Within ML-r2SCAN+rVV10, In2CaSe4 (P-3m1) is found to have a magnetic moment of 0.00 Bohr magnetons per atom.
Within ML-r²SCAN, Ba9ZnIr4Pt2Au2 (Pnma) is found to have an inverse volume compressibility of 39 GPa.
Within ML-r2SCAN+U+rVV10 shifted to the HSE06 gap, BiMgCsCl6 (P2/m) is found to have an optical absorption edge at 10 μm⁻¹ (direct transitions only) of 5.0 eV.
Within ML-r²SCAN, Mn3MoC2 (P-6m2) is found to have an E_coh of 5.1 eV atom⁻¹.
NaHgAlBr6 (P312) was studied in ML-r2SCAN+rVV10, where its me* along c equals 0.6 m₀.
Within ML-r²SCAN, Pt5HfAs (P4/mmm) is found to have an elastic stiffness constant C44 of 53 GPa.
Ca5In6 (Immm) was studied in ML-r²SCAN, where its imaginary part of the interband dielectric function at 0.75 eV equals 36.
UTh2Ba2Rb2S6O6 (C2/m) was studied in ML-HSE06, where its estimated SOC-corrected band gap equals 2.4 eV.
Zr4Mg3Li3Rb3S13 (P-1) was studied in ML-r2SCAN shifted to the HSE06 gap, where its index of refraction at 589 nm equals 2.3.
Within ML-r2SCAN + SOC, Ba2AsF7 (P21/c) is found to have a conduction band spin splitting parameter αc of 0.000 eV Å.
Sr2In4Ag2Bi7 (P6/mmm) was studied in ML-r2SCAN+rVV10, where its solar absorptance of an opaque sample equals 34 %.
Mo2HfO6 (P21/c) was studied in ML-r²SCAN, where its net magnetization equals 0.00 T.